Estimates, from a fitted model

For each compound: ML-estimated bulk modulus B [GPa]; ML-estimated Debye temperature [K]
NdCe$_3$Sb$_4$ is 67, 216
TmAl4 is 80, 366
Ag$_2$MgSeO$_5$ is 69, 260
EuCu is 30.7, 171
BaP$_2$O$_5$ (Pmmn, #59) is 46.5, 331
MoInPO$_7$ is 39.6, 329
Y$_{0.96}$Er$_{0.04}$F$_{1.92}$ is 77, 378
Os$_2$Si is 314, 368